Machine-learning estimates, not calculations

Formula & Functional & Remark & Work of separation [J/m^2] \\
\hline
ScSi(001) with a V(110) overlayer & ML-estimated r2SCAN+rVV10 & - & 3.4 \\
R-3m Al4C3(0001) on F-43m BAs(111)B & ML-estimated r2SCAN+rVV10 & - & 1.9 \\
ScCl3(0001) with a Ni5Ge3(110) overlayer & ML-estimated r2SCAN+rVV10 & this method failed a lab check: work of separation & 0.4 \\
Fm-3m CoSi2(110) on P-3m1 SiTe2(10-10) & ML-estimated r2SCAN+rVV10 & - & 1.4 \\